# Properties predicted by machine learning for materials that may not exist (not first-principles results)

Formula, Functional, Interface energy [J m-2]
β-Ga2O3(100)–ScSb interface, ML-DFT-r2SCAN, -3.2
GaN(0001)–NiSi interface, ML-DFT-r2SCAN, 1.3
6H-SiC(000-1)–Co interface, ML-DFT-r2SCAN, 2.5
CdZnTe2(001)–WNi4 interface, ML-DFT-r2SCAN, 1.2
BP(110)–MgAu interface, ML-DFT-r2SCAN, 1.7
α-Ga2O3(11-20)–HfGe2 interface, ML-DFT-r2SCAN, -3.1
c-BN(110)–Ta2Ni interface, ML-DFT-r2SCAN, 3.6
AlGaN2(10-10)–FeB4 interface, ML-DFT-r2SCAN, 2.2
AlSb(001)–MoIr interface, ML-DFT-r2SCAN, 0.8
ZrMo2 on c-BN(110), ML-DFT-r2SCAN, 3.1
InP(110)–Fe3Sn interface, ML-DFT-r2SCAN, 1.6
AlGaN2(10-10)–ZrNi2Ga interface, ML-DFT-r2SCAN, 0.7